Estimates, from a fitted model

Columns: ML-estimated lattice constant c [angstroms]; ML-estimated enthalpy of formation [eV/atom]
Pd0.99Te0.084Au0.126Hf0.8 (P63/mmc) | 10.17 -0.78
TlAg4S3 (P4/mmm) | 8.43 -0.14
CuB2Se4 (I-42d) | 9.68 -0.27
Ir0.61Ru0.39 (P63/mmc) | 6.43 -0.03
LaAlW4 (P6/mmm) | 5.20 0.00
Sm2CdGe2 (P4/mbm) | 4.061 -0.79
PbFCl0.5I0.5 (P4/nmm) | 8.53 -1.7
Ti2N2GaSb (I-42d) | 11.69 -1.0